# Predictions of a model fitted to DFT for materials that may not exist (not first-principles results)

ML-r2SCAN+rVV10 run on amorphous Hf44Zn37Ga19 oxide (remark: a learned potential made the glass) finished: formation energy = -2.7 eV/atom